In place of calculations or measurements, all entries below give a machine-learned model's estimate of what the named method would yield. Some random noise has been added.

Method: surrogate r²SCAN; property: bulk-to-interface segregation energy; structure: an extra Mn atom between lattice sites at the Sr (fcc)/Si(111) interface (remark: an idealized interface); value: about -0.45 eV.
Property: interfacial segregation energy (energy at the preferred interface site, taking the semiconductor interior as zero); system: one Ge atom in place of a host Si atom at the buried interface of Nb₃In-covered Si(111) (remark: an idealized interface); surrogate r²SCAN value: -0.03 eV.
With surrogate r²SCAN, the segregation energy (minimum dopant energy over interface sites minus its energy within the semiconductor) for interstitial Pd at the boundary between Si(110) and a film of Pt₂Si (remark: an idealized interface) is -1.1 eV.
With surrogate r²SCAN, the interfacial segregation energy for a-Ga₂O₃ on Ge(100) with the F interstitial at the interface (remark: an idealized interface; a learned potential made the glass) is -0.78 eV.
Next is Ga on the Si sublattice at the MnSi/SiGe(100) interface (remark: an idealized interface), where surrogate r²SCAN puts the interface segregation energy (referenced to the dopant inside the semiconductor, negative if the best interface site attracts it) at -0.2 eV.
Question: For substitutional Be on the Ge site sitting between the WNi₄ film and the Ge(111) surface (remark: an idealized interface), what is the solute segregation energy (energy with the dopant at its preferred interface site less that with it in the semiconductor) in surrogate r²SCAN? Answer: -1.1 eV.
For the segregation energy per dopant atom of an interface between MoNi₄ and Si(111) containing Mn at an interstitial site (remark: an idealized interface), surrogate r²SCAN yields about -1.9 eV.
For the B_Si substitutional defect at the Zr₅Ge₃/Si(110) interface (remark: an idealized interface), we find the surrogate r²SCAN interfacial dopant segregation energy to be about -1.3 eV.
The surrogate r²SCAN value of the segregation energy (dopant energy at the best interface site minus that inside the semiconductor) for a single C interstitial placed at the Au₃Cu-on-Si(100) interface (remark: an idealized interface) is -1.0 eV.
The predicted bulk-to-interface transfer energy (dopant energy at the best interface site minus that in the semiconductor) for the a-Al₀.₆Nd₀.₄O₁.₅/Si(100) heterointerface hosting interstitial F (remark: an idealized interface; a learned potential made the glass), using surrogate r²SCAN, is -1.62 eV.
Surrogate r²SCAN | an interface between Er (hcp) and Si(100) containing Sb on the Si sublattice (remark: an idealized interface) | segregation energy (energy change on moving the dopant from inside the semiconductor to its most stable interface site) | about -1.6 eV
In the case of Ga at a site normally held by Si at the interface of ErS on SiGe(110) (remark: an idealized interface), the interface segregation energy (lowest-energy interface site minus semiconductor bulk site) from surrogate r²SCAN is -0.72 eV.
For interstitial Zn at the interface that Si(111) forms with LaNi₃ (remark: an idealized interface), the energy of segregation (dopant at the optimal interface site minus dopant in the semiconductor) expected from surrogate r²SCAN is -2.4 eV.
